{"compound": "MnScN2", "space_group": "C2/m", "system": "(001) surface, from the bulk band edges", "method": "ML-HSE", "ionisation energy [eV]": 4.57}
{"compound": "LaSbO3", "space_group": "P21/m, #11", "system": "(11-1) face, from the bulk band edges", "method": "ML-r²SCAN", "ionisation energy [eV]": 5.13}
{"compound": "SrMnPF", "space_group": "P4/nmm", "system": "(114) surface, from the bulk band edges", "method": "ML-HSE", "ionisation energy [eV]": 3.95}
{"compound": "VSe", "space_group": "P63/mmc, #194", "system": "(11-20) face, from the bulk band edges", "method": "ML-r²SCAN", "ionisation energy [eV]": 4.89}
{"compound": "H35C19SN11O11", "space_group": "P-1", "system": "(001) surface, from the bulk band edges", "method": "ML-r²SCAN", "ionisation energy [eV]": 5.48}
{"compound": "Y2ScZrO5N", "space_group": "P1, #1", "system": "(011) face, from the bulk band edges", "method": "ML-HSE", "ionisation energy [eV]": 5.22}
{"compound": "LaMg2GaO5", "space_group": "P-1, #2", "system": "(100) face, from the bulk band edges", "method": "ML-r²SCAN", "ionisation energy [eV]": 5.95}
{"compound": "Ba2Cu(AsO4)2", "space_group": "C2/m, #12", "system": "(100) face, from the bulk band edges", "method": "ML-HSE", "ionisation energy [eV]": 7.42}